Machine-learning estimates, not calculations

[ML-estimated HSE06] fluorite CeO2, nearest-neighbour configuration of an extra Be atom between lattice sites and an interstitial O atom (remark: shallow levels aren't counted): +3/+2 thermodynamic level (from VBM) = 0.53 eV